| compound | space group | functional | result |
|---|---|---|---|
| Si3H4AgN3 | P1 | ML-r2SCAN+rVV10 | m_e* 0.63 mₑ |
| monoclinic MnPd8Cu2 | C2/m, monoclinic | ML-r2SCAN | estimated VBM–CBM gap 0.00 eV |